{"compound": "RbNa2GdTa2O8", "space_group": "P-1", "method": "ML-HSE06", "predicted band gap [eV]": 5.75}
{"compound": "CaAl4Te7", "space_group": "Pmn21", "method": "ML-HSE06", "predicted band gap [eV]": 2.64}
{"compound": "Pd3AgBiP10", "space_group": "R3m", "method": "ML-HSE06", "predicted band gap [eV]": 0.14}
{"compound": "RbNb3S6", "space_group": "P6322", "method": "ML-HSE06", "predicted band gap [eV]": 0.00}
{"compound": "CaIn2ZrO6", "space_group": "R3", "method": "ML-HSE06", "predicted band gap [eV]": 4.42}
{"compound": "Bi2AlPS3", "space_group": "Cm", "method": "ML-HSE06", "predicted band gap [eV]": 1.19}
{"compound": "K4LaPu3Ag8", "space_group": "R-3m", "method": "ML-HSE06", "predicted band gap [eV]": 0.00}
{"compound": "Mg8RuPt2", "space_group": "Immm", "method": "ML-HSE06", "predicted band gap [eV]": 0.00}
{"compound": "W15MnB16", "space_group": "C2", "method": "ML-HSE06", "predicted band gap [eV]": 0.00}
{"compound": "MnInF6", "space_group": "C2", "method": "ML-HSE06", "predicted band gap [eV]": 3.19}
{"compound": "AgLiUBr6", "space_group": "Pm", "method": "ML-HSE06", "predicted band gap [eV]": 2.72}
{"compound": "In(NH3)3Cl3", "space_group": "P-1", "method": "an ML model of an optimally tuned hybrid with spin-orbit coupling", "predicted band gap [eV]": 6.86}
{"compound": "K2CuAg3Te20H4Se4", "space_group": "P-1", "method": "ML-HSE06", "predicted band gap [eV]": 0.70}
{"compound": "Cu4Sn7S16", "space_group": "R3m", "method": "ML-HSE06", "predicted band gap [eV]": 0.93}
{"compound": "Na2PdO2", "space_group": "Immm", "method": "ML-HSE06", "predicted band gap [eV]": 3.14}
{"compound": "ZnMoO4", "space_group": "Pbcn", "method": "ML-HSE06", "predicted band gap [eV]": 3.71}